Estimates for ideal, clean interfaces

[ML-estimated r²SCAN+rVV10] TaMoN(001) deposited on Nb2GaC(0001): work of separation W_sep = 3.2 J/m2
[ML-estimated r²SCAN+rVV10] cubic HfO2(111) deposited on 6H SiC(0001)A: work of separation W_sep = 1.9 J/m2